crystal	symmetry	theory	result
LaMn7V2BiO16	Fmm2	ML-HSE06	conduction-band effective mass 2.63 m0
Dy2NiGe2	P4/mbm, No. 127	ML-r²SCAN	electrical resistivity at 300 K 54 micro-ohm cm